Estimates, from a fitted model

compound | ML-estimated Debye temperature [K]
FeMn$_{2}$ = 443
CuScTeO = 258
Ti$_{3}$Ag$_{4}$Sb$_{4}$ = 226
CeIn = 179
KFeOs2S6 = 214
NReSi = 541
TaSe$_{1.02}$S$_{0.98}$ = 211
ZrAsS = 387